None of the values below was calculated or measured; each is a machine-learned estimate of what the named method would yield. Some random noise has been added.

In the case of Ag(111) bonded to WSi2(001) (molybdenum disilicide structure) with 12.2 atoms/nm² of F in between (remark: this method has passed no lab check, and failed one on pairs that react), the interfacial work of separation (both surfaces relaxed, impurity retained by the one that binds it more strongly) from estimated r2SCAN+rVV10 is 0.8 J/m².
The estimated HSE06 value of the defect-pair binding energy for the Bi-on-O substitution with the O vacancy as its nearest neighbour in orthorhombic Si2N2O (remark: all defects neutral) is about 2.37 eV.
For one Nb atom in an interstitial position placed at the CaAl2-on-Si(111) interface (remark: an idealized interface), the estimated r2SCAN bulk-to-interface transfer energy (dopant energy at the best interface site minus that in the semiconductor) is -1.1 eV.
For a single SGa2V defect in silicon, estimated HSE06 gives the total binding energy (neutral cluster relative to all its separate neutral parts, positive if bound) as 5.8 eV.
According to estimated r2SCAN+rVV10, the work of separation (relaxed separated slabs minus the joined interface, per unit area, with the impurity on its preferred side) for an overlayer of Rh(111) on zabuyelite-type Li2CO3(001) with 8.5e14 atoms/cm² of S at the buried interface (remark: this method failed a lab check: a work of adhesion's change between two substrates) equals 0.3 J/m².
